# Learned estimates of DFT results for known or invented materials

When orthorhombic Mg<sub>2</sub>NbB<sub>6</sub> in Cmmm is calculated with ML-r2SCAN meta-GGA, the phonon-limited resistivity at 300 K is 13 μΩ cm.
We ran ML-PBEsol + spin-orbit coupling on hexagonal HfCrGe in P-62m and found that its phonon-limited resistivity at 300 K is 83 μΩ cm.
We ran ML-r2SCAN meta-GGA on rhombohedral Hf<sub>2</sub>PdRh in R-3m and found that its phonon-limited resistivity at 300 K is 38 μΩ cm.
When Ta2GaC in P63/mmc is calculated with ML-PBEsol + spin-orbit coupling, the phonon-limited resistivity at 300 K is 19 μΩ cm.
We ran ML-DFT (PBEsol) on Mn3Nb2Fe9Rh in P-6c2 and found that its phonon-limited resistivity at 300 K is 74 μΩ cm.
We ran ML-r2SCAN meta-GGA on CoCr2O6 in P42/mnm and found that its phonon-limited resistivity at 300 K is 52 μΩ cm.
We ran ML-PBEsol + spin-orbit coupling on tetragonal In<sub>4</sub>Bi<sub>3</sub>Se in I-42m and found that its phonon-limited resistivity at 300 K is 82 μΩ cm.
We ran ML-DFT (PBEsol) on monoclinic Cr<sub>3</sub>As<sub>4</sub> in C2/m and found that its phonon-limited resistivity at 300 K is 87 μΩ cm.
When orthorhombic ordered Mn<sub>3</sub>FeSi<sub>1.5</sub>Ge<sub>1.5</sub> in Cmc2<sub>1</sub> is calculated with ML-r2SCAN meta-GGA, the phonon-limited resistivity at 300 K is 86 μΩ cm.
When orthorhombic Rh<sub>2</sub>SnSb in Pmn2<sub>1</sub> is calculated with ML-DFT (PBEsol), the phonon-limited resistivity at 300 K is 22 μΩ cm.
When orthorhombic CaAu<sub>2</sub>P<sub>4</sub> in Fddd is calculated with ML-r2SCAN meta-GGA, the phonon-limited resistivity at 300 K is 80 μΩ cm.
When orthorhombic HfAu<sub>3</sub> in Pmmn is calculated with ML-r2SCAN meta-GGA, the phonon-limited resistivity at 300 K is 21 μΩ cm.
When tetragonal ZrGa<sub>2</sub> in I4/mmm is calculated with ML-r2SCAN meta-GGA, the phonon-limited resistivity at 300 K is 17 μΩ cm.
We ran ML-r2SCAN meta-GGA on BaPt3B in P4mm and found that its phonon-limited resistivity at 300 K is 12 μΩ cm.
When rhombohedral BaCa<sub>3</sub>Zn<sub>3</sub> in R-3m is calculated with ML-r2SCAN meta-GGA, the phonon-limited resistivity at 300 K is 81 μΩ cm.
We ran ML-r2SCAN meta-GGA on trigonal Ti<sub>29</sub>TaN<sub>31</sub> in P3m1 and found that its phonon-limited resistivity at 300 K is 36 μΩ cm.
When orthorhombic PrCrThN<sub>3</sub> in Imm2 is calculated with ML-DFT (PBEsol), the phonon-limited resistivity at 300 K is 62 μΩ cm.
When Sc8Nb6GaC7 in P21/m is calculated with ML-r2SCAN meta-GGA, the phonon-limited resistivity at 300 K is 82 μΩ cm.
We ran ML-DFT (PBEsol) on tetragonal CoPt<sub>8</sub> in I4/mmm and found that its phonon-limited resistivity at 300 K is 9 μΩ cm.
We ran ML-r2SCAN meta-GGA on Mn4Co11Ga5 in R-3m and found that its phonon-limited resistivity at 300 K is 29 μΩ cm.
We ran ML-r2SCAN meta-GGA on trigonal LaAlS<sub>2</sub> in P-3m1 and found that its phonon-limited resistivity at 300 K is 55 μΩ cm.
When Ba2In2Al in C2/m is calculated with ML-DFT (PBEsol), the phonon-limited resistivity at 300 K is 100 μΩ cm.
When tetragonal ScAg<sub>2</sub>Hg in I-4m2 is calculated with ML-r2SCAN meta-GGA, the phonon-limited resistivity at 300 K is 17 μΩ cm.
When Y12MgFe6 in Im-3 is calculated with ML-DFT (PBEsol), the phonon-limited resistivity at 300 K is 183 μΩ cm.
We ran ML-r2SCAN meta-GGA on tetragonal Ag<sub>3</sub>RhIr<sub>2</sub> in P4/mmm and found that its phonon-limited resistivity at 300 K is 11 μΩ cm.
When monoclinic Th<sub>3</sub>B<sub>2</sub>C<sub>3</sub> in P2/m is calculated with ML-r2SCAN meta-GGA, the phonon-limited resistivity at 300 K is 47 μΩ cm.
When cubic Ca<sub>6</sub>Mg<sub>23</sub>P in Fm-3m is calculated with ML-r2SCAN meta-GGA, the phonon-limited resistivity at 300 K is 41 μΩ cm.
We ran ML-r2SCAN meta-GGA on hexagonal YbMnGa<sub>8</sub>Ge<sub>7</sub> in P-62m and found that its phonon-limited resistivity at 300 K is 84 μΩ cm.
When cubic PuBe<sub>13</sub> in Fm-3c is calculated with ML-r2SCAN meta-GGA, the phonon-limited resistivity at 300 K is 26 μΩ cm.
When tetragonal FeTa<sub>6</sub>Mn<sub>5</sub> in P4/mmm is calculated with ML-r2SCAN meta-GGA, the phonon-limited resistivity at 300 K is 15 μΩ cm.
When tetragonal CeGd<sub>2</sub>Y<sub>9</sub>N<sub>12</sub> in P4mm is calculated with ML-DFT (PBEsol), the phonon-limited resistivity at 300 K is 37 μΩ cm.
When orthorhombic ThMg in Cmcm is calculated with ML-r2SCAN meta-GGA, the phonon-limited resistivity at 300 K is 49 μΩ cm.